## Cs2InPu3O12 [P3121]
ML-r2SCAN+U results
electron effective mass: 5.0 m_e

## CaN [I41/a]
ML-DFT (r2SCAN) results
electron effective mass: 1.49 m_e

## Sr3Cu2O4F2 [I4/mmm]
ML-DFT (r2SCAN) results
electron effective mass: 1.00 m_e

## LaAg2BiS4 [P2/m]
ML-DFT (r2SCAN) results
electron effective mass: 0.31 m_e

## Li4MnV3(PO4)4 [Pm]
ML-r2SCAN+U results
electron effective mass: 0.63 m_e

## mullite-type PbAlO(BO3)
ML-r2SCAN+U results
electron effective mass: 0.92 m_e

## Sr3P2H4 [Pna21]
ML-r2SCAN+rVV10 results
electron effective mass: 0.84 m_e

## Y2Ag3ScS6 [C2/m]
ML-DFT (r2SCAN) results
electron effective mass: 1.04 m_e